# Approximate values from a learned model for materials that may not exist

ML-DFT-r2SCAN run on Zr₇Zn₉Ru₄Pt₅ [#123] finished: predicted band gap with SOC = 0.0 eV
ML-r2SCAN+rVV10 run on LaScSb [#129] finished: predicted band gap with SOC = 0.0 eV
ML-DFT-HSE06 run on OsBeSi [P3112] finished: predicted band gap with SOC = 1.0 eV
ML-DFT-HSE06 run on Hf₃Pt₃P₄ [#220] finished: predicted band gap with SOC = 1.4 eV